However they are worded, all statements below give machine-learned estimates of the named method's results, not calculations or measurements. Some random noise has been added.

Evaluating the segregation energy (energy change on moving the dopant from inside the semiconductor to its most stable interface site) for a single arsenic atom replacing Si where a-Zr$_{0.6}$Tm$_{0.4}$O$_{1.54}$N$_{0.17}$ meets silicon(001) (remark: an idealized interface; a learned potential made the glass) with surrogate DFT-r2SCAN gives -1.1 eV.
Property: bulk-to-interface segregation energy; system: indium on a host lattice site where niobium diboride meets silicon(110) (remark: an idealized interface); surrogate DFT-r2SCAN value: -2.0 eV.
With the surrogate DFT-r2SCAN functional, the segregation energy (best interface site versus semiconductor bulk, negative values favour pile-up) for the erbium arsenide/germanium(110) heterointerface hosting a single zinc atom replacing Ge (remark: an idealized interface) works out to about -1.3 eV.
The surrogate DFT-r2SCAN functional places the dopant segregation energy for cobalt at an interstitial site in the interfacial region of platinum ditelluride (relaxed from COD 1537197)/silicon(110) (remark: an idealized interface) at -1.37 eV.
Turning to Er$_{5}$Si$_{3}$ on silicon(001) with chromium at an interstitial site at the interface (remark: an idealized interface), the surrogate DFT-r2SCAN segregation energy (negative when the best interface site is more stable than a site inside the semiconductor) amounts to -2.0 eV.
[surrogate DFT-r2SCAN] The segregation energy (energy change on moving the dopant from inside the semiconductor to its most stable interface site) for a-SiO$_{2}$ on germanium(001) with a substitutional beryllium atom at the interface (remark: an idealized interface; a learned potential made the glass) is about -3.05 eV.
We consider the Li_i defect located at the silicon(110)/vanadium disilicide boundary (remark: an idealized interface), for which the surrogate DFT-r2SCAN segregation energy (energy change on moving the dopant from inside the semiconductor to its most stable interface site) is about -0.7 eV.
For a system consisting of one tin atom in place of a host Ge atom at the junction of HfSn and germanium(001) (remark: an idealized interface), the surrogate DFT-r2SCAN best-site segregation energy (interface minus semiconductor interior) is about -0.2 eV.
If you need the energy of segregation (dopant at the optimal interface site minus dopant in the semiconductor) for the selenium-on-Si substitution at the interface between niobium monoboride (relaxed from COD 1511254) and silicon(111) (remark: an idealized interface), surrogate DFT-r2SCAN gives -2.0 eV.
Entry for zinc at an interstitial site where molybdenum mononitride (rock salt) meets silicon(110) (remark: an idealized interface): surrogate DFT-r2SCAN segregation energy (negative when the best interface site is more stable than a site inside the semiconductor) = about -1.4 eV.
We report the surrogate DFT-r2SCAN segregation energy (negative when the best interface site is more stable than a site inside the semiconductor) for the Y$_{2}$In/SiGe(001) interface with the Na_i defect (remark: an idealized interface) as about -0.1 eV.
Our surrogate DFT-r2SCAN estimate of the segregation energy (final minus initial energy as the dopant leaves the semiconductor interior for the best interface site) for indium at a site normally held by Si at the SiGe(001) face beneath a layer of Er$_{5}$Si$_{3}$ (remark: an idealized interface) is -1.4 eV.
